The point defect Liᵢ in trigonal HgMgSe₂ (No. 156) (in the growth that favours it most) was studied in ML-r²SCAN+rVV10 with HSE06 band edges (remark: further charges may be stable), where its formation energy with Fermi level in mid gap equals 0.04 eV. Bi as a dilute alloying solute in rhombohedral Sn (No. 166) was studied in ML-r²SCAN+rVV10, where its heat of solution from its element equals 0.33 eV. Within ML-r2SCAN meta-GGA, orthorhombic AgLi₄O₃ (No. 47) is found to have a bulk modulus of 83 GPa. Cl on O's site in CaSnO3 (R-3) (in the growth that favours it most) was studied in ML-r²SCAN with HSE06 band edges (remark: further charges may be stable), where its formation energy with Fermi level in mid gap equals 1.11 eV. Within ML-r2SCAN meta-GGA, the Ti₃Mo/a-Al₂O₃ interface, interfacial oxygen 4.5 nm⁻² (remark: a learned potential made the glass; this method failed a lab check) is found to have an effective work function of 3.79 eV. The (010) surface of LaMgAlS4 (Imma) (from the bulk band edges) was studied in ML-r2SCAN meta-GGA, where its ionization potential equals 5.79 eV. Within ML-r2SCAN meta-GGA, a trigonal O₁₂Sn₃W₂(10-11) slab (No. 150) is found to have an ionization potential of 7.77 eV. Within ML-r2SCAN meta-GGA, monoclinic AsCaLaO₆Sr (No. 7) is found to have a bulk modulus of 139 GPa.